Estimated by a model fitted to DFT

Q: What does ML-estimated r2SCAN+rVV10 give for F-43m CdSe(100) on P-4m2 Si3Ge(110) [diamond structure (100)]?
A: The interface separation energy is 1.41 J m⁻².

Q: What does ML-estimated r2SCAN+rVV10 give for Pm-3m Pd3Sn(111) on Fddd RuGa2(010) (remark: this method failed a lab check: work of separation)?
A: The interface separation energy is 3 J m⁻².

Task: estimate the ML-estimated r2SCAN+rVV10 result for Pm-3m ScRh3(100) on I-42d CuAlTe2(001) (remark: this method failed a lab check: work of separation).
Answer: interface separation energy 2.7 J m⁻²

Q: What does ML-estimated r2SCAN+rVV10 give for Bi2Sn2O7 (110) [Fd-3m] with a Si (110) [Fd-3m] overlayer?
A: The interface separation energy is 1.52 J m⁻².

Task: estimate the ML-estimated r2SCAN+rVV10 result for Pm-3m KHgF3(110) on P21/m HfSe3(001).
Answer: interface separation energy 0.29 J m⁻²

Q: What does ML-estimated r2SCAN+rVV10 give for Ru (10-10) [P6_3/mmc] with a HgIn (10-14) [R-3m] overlayer?
A: The interface separation energy is 2.82 J m⁻².

Q: What does ML-estimated r2SCAN+rVV10 give for Ti5Se4 (110) [I4/m] with a MnSb (10-10) [P6_3/mmc] overlayer?
A: The interface separation energy is 0.93 J m⁻².

Task: estimate the ML-estimated r2SCAN+rVV10 result for Pmc21 ScAlN2(100) [wurtzite (11-20)] on F-43m YNiSb(110).
Answer: interface separation energy 1.75 J m⁻²